## a-Ti$_{0.69}$Si$_{0.31}$O$_{0.8}$N$_{0.8}$
ML-r2SCAN+rVV10 results
remark: a learned potential made the glass
formation energy: -2.2 eV/atom

## a-(SiO$_{2}$)$_{0.844}$(P$_{2}$O$_{5}$)$_{0.11}$(Al$_{2}$O$_{3}$)$_{0.046}$
ML-r2SCAN+rVV10 results
remark: a learned potential made the glass
formation energy: -2.8 eV/atom

## amorphous Si54Al46 oxynitride with 46% N
ML-r2SCAN+rVV10 results
remark: a learned potential made the glass
formation energy: -2.1 eV/atom

## Fe$_{66}$Si$_{14}$P$_{20}$ amorphous alloy (at.%)
ML-r²SCAN results
remark: a learned potential made the glass
formation energy: -0.1 eV/atom

## amorphous 40.8Y2O3-46.2SiO2-7.7B2O3-5.4Sc2O3 (mol%)
ML-r2SCAN+rVV10 results
remark: a learned potential made the glass
formation energy: -3.5 eV/atom

## a-(ZrO$_{2}$)$_{0.65}$(TiO$_{2}$)$_{0.2}$(SiO$_{2}$)$_{0.15}$
ML-r2SCAN+rVV10 results
remark: a learned potential made the glass
formation energy: -3.5 eV/atom

## a-(Ta$_{2}$O$_{5}$)$_{0.82}$(Al$_{2}$O$_{3}$)$_{0.18}$
ML-r2SCAN+rVV10 results
remark: a learned potential made the glass
formation energy: -3.1 eV/atom

## a-Ge$_{4}$Sb$_{7}$Te$_{89}$ (at.%)
ML-r2SCAN+rVV10 results
remark: a learned potential made the glass
formation energy: 0.1 eV/atom

## a-(Ga$_{2}$O$_{3}$)$_{0.479}$(In$_{2}$O$_{3}$)$_{0.202}$(WO$_{3}$)$_{0.319}$
ML-r2SCAN+rVV10 results
remark: a learned potential made the glass
formation energy: -2.0 eV/atom

## amorphous Ge41Se46Si13
ML-r2SCAN+rVV10 results
remark: a learned potential made the glass
formation energy: -0.2 eV/atom

## a-Ga$_{26}$Sb$_{21}$S$_{53}$ (at.%)
ML-r2SCAN+rVV10 results
remark: a learned potential made the glass
formation energy: -0.5 eV/atom

## amorphous W87N13 at 2.665 g/cm³
ML-r2SCAN+rVV10 results
remark: a learned potential made the glass
formation energy: 0.5 eV/atom

## a-(Bi$_{2}$O$_{3}$)$_{0.709}$(ZrO$_{2}$)$_{0.291}$
ML-r2SCAN+rVV10 results
remark: a learned potential made the glass
formation energy: -1.8 eV/atom

## amorphous Si67Ta25Nb8
ML-r²SCAN results
remark: a learned potential made the glass
formation energy: -0.1 eV/atom

## a-B$_{39}$Si$_{37}$N$_{24}$ (mass density 2.340 g cm⁻³)
ML-r2SCAN+rVV10 results
remark: a learned potential made the glass
formation energy: -0.2 eV/atom

## amorphous Zr62W31Si7 oxide
ML-r2SCAN+rVV10 results
remark: a learned potential made the glass
formation energy: -3.1 eV/atom